Estimates for ideal, clean interfaces

YB6(111) (Pm-3m) deposited on NdSe(100) (Fm-3m) | ML-predicted r2SCAN+rVV10 | work of separation 1.34 J/m²
Ba2ZrO4(001) (I4/mmm) deposited on PbTiO3(210) (P4mm) | ML-predicted r2SCAN+rVV10 | work of separation 1.52 J/m²